Estimates for ideal, clean interfaces

Compound; Functional; Remark; Ideal work of separation [J m⁻²]
Pd4Se(001) [P-421c] on top of NaI(100) [Fm-3m]; surrogate r2SCAN+rVV10; this method failed a lab check: work of separation; 0.87
CoPt(100) [P4/mmm] on top of HfZrO4(001) [P-1] [baddeleyite (001)]; surrogate r2SCAN+rVV10; this method failed a lab check: work of separation; 1.97
VB2(10-12) [P6/mmm] on top of Co(111) [Fm-3m]; surrogate r2SCAN+rVV10; -; 4.22
Au(100) [Fm-3m] on top of ZrO2(100) [P42/nmc]; surrogate r2SCAN+rVV10; this method failed a lab check: work of separation; 0.98
Ir(100) [Fm-3m] on top of Cu(111) [Fm-3m]; surrogate r2SCAN+rVV10; -; 4.55
Sc(0001)/berlinite-type AlPO4(10−12) interface; surrogate r2SCAN+rVV10; this method failed a lab check: a work of adhesion's change between two substrates; 2.09
Hf5Si3(0001) [P63/mcm] on top of Ca(100) [Fm-3m]; surrogate r2SCAN+rVV10; -; 2
Sr(001)/ζ-Fe2N-type Mo2C(101) interface; surrogate r2SCAN+rVV10; this method has passed no lab check, and failed one on pairs that react; 1.92
SrTiO3(100) [Pm-3m] on top of LiCl(100) [Fm-3m]; surrogate r2SCAN+rVV10; -; 0.61
Ti6Ge5(011) [Ibam] on top of Ga2O3(10-11) [R-3c]; surrogate r2SCAN+rVV10; this method failed a lab check: work of separation; 2.65
I-42d CdSnAs2(101) on P42/mnm MgF2(100); surrogate r2SCAN+rVV10; -; 0.3
TaO2(100) [P42/mnm] on top of MgTiO3(01-12) [R-3]; surrogate r2SCAN+rVV10; this method failed a lab check: work of separation; 2.36
Nb(110) [Im-3m] on top of TaAs(001) [I41md]; surrogate r2SCAN+rVV10; -; 4.93
RuAl(111) [Pm-3m] on top of TiGe2(010) [Fddd]; surrogate r2SCAN+rVV10; -; 4.16
ScRh3(110) [Pm-3m] on top of Th3N4(01-15) [R-3m]; surrogate r2SCAN+rVV10; this method failed a lab check: work of separation; 2.38
Ti5Al2C3(0001) [R-3m] on top of NiSb2(010) [Pnnm]; surrogate r2SCAN+rVV10; -; 2.9